Formula & Symmetry & Case & Theory & Remark & Result \\
\hline
In$_x$Ga$_{1-x}$As (x = 0.5625)/aluminum phosphide heterojunction, (001) orientation, at the in-plane lattice constant of GaAs & - & - & ML-HSE06 + spin-orbit coupling & this method failed a lab check & valence band step from the second layer to the first layer 1.10 eV \\
tantalum diboride/silicon (001) contact, with La segregated at the interface & - & - & ML-r2SCAN & - & interface energy E$_{int}$ 0.97 J/m² \\
trigonal Pu$_2$O$_2$(CN$_2$) & P$\bar{3}$m1, trigonal & - & ML-r2SCAN+D4 & - & shear modulus G 30.0 GPa \\
Zr$_{0.94}$Bi$_{0.06}$O$_{1.97}$ glass & - & - & ML-r2SCAN+rVV10 & a learned potential made the glass & per-atom formation energy -3.56 eV per atom \\
In$_{0.85}$Sn$_{0.08}$Ga$_{0.04}$Al$_{0.03}$O$_{1.54}$ glass & - & - & ML-r2SCAN & a learned potential made the glass & static dielectric constant 15.7 \\
monoclinic CaBiF$_5$ & P2$_1$/c, monoclinic & - & ML-r2SCAN & - & B$_0$ 56 GPa \\
Si0.34375Ge0.65625/Si0.65625Ge0.34375 on InSb(110) & - & - & ML-HSE06 + spin-orbit coupling & this method failed a lab check & valence band step from the second layer to the first layer 0.13 eV \\
YSc2PtGa3Fe2 & Amm2 & - & ML-r2SCAN & - & shear modulus G 48.8 GPa \\
Zr$_{0.54}$P$_{0.24}$Ba$_{0.22}$O$_{1.9}$ glass & - & - & ML-r2SCAN & a learned potential made the glass & static dielectric constant 14.6 \\
(1 0 $\bar{1}$)-oriented monoclinic SmTa$_3$O$_9$ surface & P2$_1$/m, monoclinic & from the bulk band edges & ML-HSE06 & 4f levels left out & ionisation energy 7.35 eV \\
cubic TaMnIn$_4$ & F$\bar{4}$3m, cubic & - & ML-r2SCAN & - & formation enthalpy 0.20 eV per atom \\
monoclinic MgBe$_3$Se$_4$ & Pm, monoclinic & - & ML-r2SCAN+rVV10 & without LO-TO splitting & highest Γ-point phonon frequency 552 cm-1 \\
Pd & Fm-3m & dilute Pt solute & ML-r2SCAN & - & heat of solution ΔH$_{sol}$ from the pure element -0.10 eV \\
lead telluride (100) (Fm$\bar{3}$m) covered by copper diselenide (101) (Pnnm) & - & - & ML-r2SCAN+rVV10 & this method failed a lab check & work per unit area to separate the interface into two free surfaces 0.44 J/m² \\
rhombohedral HfMn$_6$Ge$_4$ & R$\bar{3}$m, rhombohedral & Mn–Ge antisite pair, charge: 0 & ML-r2SCAN & - & total energy change on exchanging the positions of two nearby atoms 1.83 eV \\
Cu in the Au matrix (T = 800 K) & - & - & ML-r2SCAN & - & grain boundary segregation free energy -0.16 eV \\